A fitted model's guesses for real and hypothetical materials (not first-principles results)

Compound & Space group & System & Method & Remark & Result \\
\hline
AlZrHf & Fm-3m & (1 1 1) face & ML-GGA-PBEsol & - & E_surf 1.88 J/m2 \\
Ag3BiTe4 & Pmn21 & - & ML-HSE06 hybrid DFT & - & predicted Eg 0.00 eV \\
amorphous Ge–Si–Te–Se (25 at.% Ge, 18 at.% Si, 26 at.% Te and 31 at.% Se) & - & - & ML-HSE06 hybrid DFT & a learned potential made the glass & predicted Eg (without band tails) 1.81 eV \\
CoMoB2 & Pnma & Co/Mo site exchange, charge: 0 & ML-r2SCAN meta-GGA & - & E_f (close antisite pair) 2.42 eV \\
Na3NbO4 (sodium orthoniobate) & P2/c & - & ML-r²SCANh & - & electronic part of the relative permittivity (εel) 3.16 \\
Sr(OH)Br (strontium hydroxide bromide) & C2/m & H_i center & ML-r²SCAN with HSE06 band edges & further charges may be stable & (-1/0) CTL above the VBM 4.37 eV \\
Na2CuO2 & Immm & (011) surface & ML-r2SCAN meta-GGA & - & adsorption energy E_ads of O at the r2SCAN level 2.32 eV \\
NaSbO3/LaAl0.5Sc0.5O3 heterostructure on a (001) KNbO3 substrate & - & - & an ML model of a dielectric-dependent hybrid + SOC & this method failed a lab check & ΔEv (NaSbO3 relative to LaAl0.5Sc0.5O3) -0.55 eV \\
SrZrO3/PbSnO3 heterostructure on a (001) YLuO3 substrate & - & - & an ML model of a dielectric-dependent hybrid + SOC & this method failed a lab check & ΔEv (SrZrO3 relative to PbSnO3) -1.00 eV \\
amorphous As94Ta6 oxide & - & - & an ML model of a learned potential & - & density 3.81 g/cc \\
4H-SiC channel with an amorphous Si0.7Nd0.3O1.85 dielectric & - & - & ML-r²SCAN with hybrid band edges & a learned potential made the glass; this method failed a lab check; 4f levels left out & conduction-band offset ΔEc (Si0.7Nd0.3O1.85 relative to 4H-SiC) 2.15 eV \\
Nb(110) on a layered boron nitride-type BN(0001) substrate & - & - & ML-r²SCAN+rVV10 & this method failed a lab check & work of interfacial separation per unit area 0.65 J/m2 \\